Values estimated by a neural network for real and hypothetical materials

Within ML-HSE06, substitutional N on the O site in triclinic CaSi2O5 (remark: further charges may be stable) is found to have a transition level above valence band (0/-1) of 2.2 eV.
Within ML-r2SCAN with HSE06 band edges, P on Sn's site in MgSnP2 [I-42d] (remark: further charges may be stable) is found to have a transition level above valence band (0/-1) of 1.8 eV.